Provenance: each value below was estimated by a machine-learned model emulating the named method, and none was calculated or measured. Some random noise has been added.

The surrogate HSE06 neutral complex binding energy for a single H interstitial with Re on the La sublattice as its nearest neighbour in LaAlO3 is 2.4 eV.
The surrogate HSE06 prediction for the pairing energy (isolated neutral defects minus neutral pair, positive if bound) of a pair of adjacent defects in CaF2 comprising Mo occupying one Ca site and the Cr_i defect is about 3.45 eV.
The binding energy (separated minus paired, all defects neutral) that surrogate HSE06 assigns to the nearest-neighbour configuration of the Ru_i defect and the As-on-N substitution in wurtzite AlN is 1.6 eV.
When the Zr adatom and an extra Ni atom on the monolayer side by side in monolayer WS2 is treated with surrogate HSE06, the binding energy (energy released when two neutral defects form a neutral pair) is 2.7 eV.
This section concerns a defect pair in fluorite CaF2 with a single C atom replacing F next to a single P atom replacing F (remark: all defects neutral), whose pair binding energy in surrogate HSE06 is 5.1 eV.
In this work, the pairwise binding energy for interstitial H and the Ti interstitial on neighbouring sites in TiO2 (P42/mnm) (remark: all defects neutral) at the surrogate HSE06 level is about -0.12 eV.
The value we adopt for the surrogate HSE06 pairing energy (isolated neutral defects minus neutral pair, positive if bound) of the Sb-on-C substitution directly beside one As atom in place of a host C atom in SiC (F-43m) is 0.0 eV.
At the surrogate HSE06 level, the binding energy (cost of moving the two defects far apart, all species neutral) for zinc-blende ZnTe in which a single Te vacancy has captured a single vanadium interstitial is 1.6 eV.
With exchange and correlation described by surrogate HSE06, the defect-defect binding energy for interstitial Cr and Ag at an interstitial site in adjacent positions in the crystalline InGaZnO4, with Ga and Zn ordered in rows lattice (remark: all defects neutral) is about 0.3 eV.
The value we adopt for the surrogate HSE06 defect-pair binding energy of a single Zr interstitial directly beside Se substituting for C in 3C-SiC (remark: all defects neutral) is -0.8 eV.
Checked the surrogate HSE06 defect-defect binding energy for In on the Sc sublattice directly beside Na at an interstitial site in bixbyite Sc2O3 (remark: all defects neutral) and got 1.2 eV.
The predicted binding energy (drop in energy from two distant neutral defects to one neutral pair) for the first-neighbour pair formed by a single Ru interstitial and an extra Cl atom between lattice sites in hafnon, HfSiO4, using surrogate HSE06, is 5.16 eV.
